crystal; symmetry; functional; cohesive energy (E_coh) [eV/atom]
ZrGa6Pt; P4/mmm; ML-DFT (r2SCAN); 3.93
La3Pd3Zn8; Immm; ML-DFT (r2SCAN); 3.08
K10ZrNiAs6PbS6; Pnma; ML-r²SCAN+rVV10; 3.41
GeIn8Se4Sn3; Cm; ML-r²SCAN+rVV10; 3.19
Ge2MoPt2; P4/mbm; ML-DFT (r2SCAN); 5.21
B6Mn; P-1; ML-DFT (r2SCAN); 5.78
Sc2Pd12Ge7; P-3; ML-DFT (r2SCAN); 4.69
HNiO6Rb; P312; ML-DFT (r2SCAN); 3.55
Sr2Si2Ge2Ru3; I4mm; ML-DFT (r2SCAN); 5.07
Nb6O7V2; Fm-3m; ML-DFT (r2SCAN); 6.60
CdSZr3; Pm-3m; ML-DFT (r2SCAN); 4.93
InNbTa4; P4/mmm; ML-DFT (r2SCAN); 6.81
AlF5Sn3Zr3; Pmma; ML-DFT (r2SCAN); 5.15
CuMg2; I4/mmm; ML-DFT (r2SCAN); 2.46
Y4FeSnPd5Rh2; Amm2; ML-DFT (r2SCAN); 5.08
Fe9GeSi2Y; R-3m; ML-DFT (r2SCAN); 4.75
Ga2N4SnZn; I-4; ML-r²SCAN+rVV10; 4.21
Zr3ReIrGe2; I41md; ML-DFT (r2SCAN); 6.41
C13H8CuN7S; P21/m; ML-r²SCAN+rVV10; 5.17
Co14Ti3V6Zr3; F-43m; ML-DFT (r2SCAN); 5.05
N64ReTa63; I4/mmm; ML-DFT (r2SCAN); 7.45
AgCr15GeMgMo3; P-3m1; ML-DFT (r2SCAN); 3.53
Cu2O9Ra4Y2; Pmmm; ML-DFT (r2SCAN); 5.39
Ag2Al2S3Se; C2; ML-DFT (r2SCAN); 3.89
Au4Ba4GaGe3Sn8; I4mm; ML-DFT (r2SCAN); 3.64
Bi2Fe7Ge2Pd; I4/mmm; ML-DFT (r2SCAN); 3.97
Am16AsS3Se8Zn4; Amm2; ML-r²SCAN+rVV10; 4.26
CrInV3Zn6; Ibam; ML-DFT (r2SCAN); 2.72
Hf2Pd3Ru4; C2/m; ML-DFT (r2SCAN); 5.98
N16RuTa8Ti7; P-1; ML-DFT (r2SCAN); 7.04
NiPdSn2; P21/m; ML-DFT (r2SCAN); 4.12
La3AuO4; Cmmm; ML-DFT (r2SCAN); 6.39